## amorphous Si76Lu24 oxide
ML-r2SCAN+rVV10 results
remark: a learned potential made the glass
E: 72 GPa

## Fe<sub>39</sub>Ni<sub>39</sub>Ta<sub>22</sub> glass
ML-r²SCAN results
remark: a learned potential made the glass; the modulus is about 15% above a fully relaxed glass's
E: 146 GPa

## 56Ta<sub>2</sub>O<sub>5</sub>-36P<sub>2</sub>O<sub>5</sub>-8Y<sub>2</sub>O<sub>3</sub> glass (mol%)
ML-r2SCAN+rVV10 results
remark: a learned potential made the glass
E: 73 GPa

## 93.6SiO<sub>2</sub>-6.4Y<sub>2</sub>O<sub>3</sub> glass (mol%)
ML-r2SCAN+rVV10 results
remark: a learned potential made the glass
E: 68 GPa

## amorphous Zn70Zr14Ge11Si5 oxide
ML-r2SCAN+rVV10 results
remark: a learned potential made the glass
E: 95 GPa

## C<sub>92</sub>H<sub>8</sub> glass (3.457 g/cm3)
ML-r2SCAN+rVV10 results
remark: a learned potential made the glass
E: 723 GPa

## 60Nb<sub>2</sub>O<sub>5</sub>-20.8WO<sub>3</sub>-19.2CaO glass (mol%)
ML-r2SCAN+rVV10 results
remark: a learned potential made the glass
E: 55 GPa

## Zr<sub>22</sub>Te<sub>78</sub> glass
ML-r2SCAN+rVV10 results
remark: a learned potential made the glass
E: 24 GPa

## Ti<sub>46</sub>Co<sub>43</sub>B<sub>11</sub> glass
ML-r²SCAN results
remark: a learned potential made the glass; the modulus is about 15% above a fully relaxed glass's
E: 137 GPa

## Ga<sub>25</sub>Ge<sub>19</sub>Te<sub>48</sub>Se<sub>8</sub> glass
ML-r2SCAN+rVV10 results
remark: a learned potential made the glass
E: 29 GPa

## 29.4Al<sub>2</sub>O<sub>3</sub>-19.3Ta<sub>2</sub>O<sub>5</sub>-19.3Sc<sub>2</sub>O<sub>3</sub>-31.9TiO<sub>2</sub> glass (mol%)
ML-r2SCAN+rVV10 results
remark: a learned potential made the glass
E: 127 GPa

## W<sub>54</sub>La<sub>29</sub>H<sub>17</sub> glass (2.616 g/cm3)
ML-r2SCAN+rVV10 results
remark: a learned potential made the glass
E: 102 GPa